# A fitted model's guesses for known or invented materials

Within ML-DFT (r2SCAN), amorphous Ge53Sb12S21Se14 (remark: a learned potential made the glass) is found to have a low-frequency dielectric constant of 22.4.